Crystal; Space group; System; Theory; Ionisation energy [eV]
Cs12Zn5GeSe12; P1; (13-1) face, from the bulk band edges; ML-HSE06; 3.55